Estimates for ideal, clean interfaces

When a niobium diarsenide (20-1)/diiron boride (211) junction is calculated with estimated r²SCAN+rVV10, the W_sep is 2.83 J/m2. When the interface between magnesium(0001) and tungsten monoboride (110) is calculated with estimated r²SCAN+rVV10 (remark: this method has passed no lab check, and failed one on pairs that react), the W_sep is 2.45 J/m2. When I41/amd YSi2(101) on P-3m1 Ti2O(0001) is calculated with estimated r²SCAN+rVV10, the W_sep is 3.75 J/m2. We ran estimated r²SCAN+rVV10 on a manganese(II) fluoride (100)/tetragonal barium titanate (100) junction and found that its W_sep is 0.79 J/m2. When an AlTi4N3(0001)/rubidium trisulfide (010) junction is calculated with estimated r²SCAN+rVV10 (remark: this method failed a lab check: work of separation), the W_sep is 3.48 J/m2. When Pm-3m TbZn(100) on Fd-3m MgAl2O4(100) is calculated with estimated r²SCAN+rVV10 (remark: this method failed a lab check: work of separation), the W_sep is 2.67 J/m2. When Fm-3m ZrN(100) on F-43m CdS(110) is calculated with estimated r²SCAN+rVV10 (remark: this method failed a lab check: work of separation), the W_sep is 0.99 J/m2. We ran estimated r²SCAN+rVV10 on an yttrium dihydride (111)/zinc chloride (100) junction (remark: this method failed a lab check: work of separation) and found that its W_sep is 1.26 J/m2. When P-6m2 MoP(0001) on P-6m2 WC(10-10) is calculated with estimated r²SCAN+rVV10, the W_sep is 5.91 J/m2. When R-3m B6O(01-12) on Pna21 ZnSiN2(010) is calculated with estimated r²SCAN+rVV10, the W_sep is 3.79 J/m2. We ran estimated r²SCAN+rVV10 on Fd-3m LaRu2(111) on Fm-3m CdF2(110) (remark: this method failed a lab check: work of separation) and found that its W_sep is 1.89 J/m2. When Pm-3m Pd3Sn(100) on P42/nmc HfO2(001) is calculated with estimated r²SCAN+rVV10 (remark: this method failed a lab check: work of separation), the W_sep is 1.24 J/m2. When a vanadium aluminum carbide (0001)/ScPt3(111) junction is calculated with estimated r²SCAN+rVV10, the W_sep is 5.6 J/m2. When a platinum digermanide (101)/hafnium silicate (100) junction is calculated with estimated r²SCAN+rVV10 (remark: this method failed a lab check: work of separation), the W_sep is 0.79 J/m2. We ran estimated r²SCAN+rVV10 on Fm-3m ThN(111) on Fm-3m Mg2Ge(110) (remark: this method failed a lab check: work of separation) and found that its W_sep is 1.87 J/m2. We ran estimated r²SCAN+rVV10 on an arsenic telluride (001)/Ba2Bi2O5(100) junction and found that its W_sep is 0.51 J/m2. When a chrome carbide (001)/SrGa4(101) junction is calculated with estimated r²SCAN+rVV10, the W_sep is 2.97 J/m2. When F-43m NbFeSb(100) on Pm-3m BaSnO3(100) is calculated with estimated r²SCAN+rVV10, the W_sep is 2.25 J/m2. We ran estimated r²SCAN+rVV10 on a tantalum digermanide (10-11)/Sr4P2O(101) junction (remark: this method failed a lab check: work of separation) and found that its W_sep is 1.65 J/m2. We ran estimated r²SCAN+rVV10 on Zn(0001) on InTaO4(010) (wolframite structure) (remark: this method failed a lab check: a work of adhesion's change between two substrates) and found that its W_sep is 0.88 J/m2. When Fd-3m YNi2(110) on P42/n Nb3Si(110) is calculated with estimated r²SCAN+rVV10, the W_sep is 4.28 J/m2. When a titanium diselenide (0001)/tantalum carbide (100) junction is calculated with estimated r²SCAN+rVV10, the W_sep is 1.11 J/m2. When the interface between ruthenium(0001) and dimolybdenum nitride (001) is calculated with estimated r²SCAN+rVV10 (remark: this method has passed no lab check, and failed one on pairs that react), the W_sep is 4.15 J/m2. When Pm-3n Mo3Ge(111) on Fm-3m Cu(100) is calculated with estimated r²SCAN+rVV10, the W_sep is 3.46 J/m2.